Estimates, from a fitted model

# ML-estimated band gap [electron-volts]; ML-estimated Debye temperature Θ_D [K]
EuCu0.22Ag1.78SiS4: 2.33 227
Ba2ZnS2Cu2Se2: 2.18 249
BaCuSe2: 1.07 214
Cs2.91Rb0.09Zr2P5S18: 2.70 203
LiBr0.76I0.24: 6.48 230
CaLiP: 2.27 495
NaLa2Ag3Te5: 1.19 172
KTbP4O12: 7.46 419